Machine-learning estimates, not calculations

ML-estimated r2SCAN+rVV10 run on trigonal Hf2N2S(0001)/cubic PbF2(111) interface finished: work of separation = 0.9 J m-2
ML-estimated r2SCAN+rVV10 run on orthorhombic YSi(001)/cubic Co2MnSi(110) interface finished: work of separation = 2.65 J m-2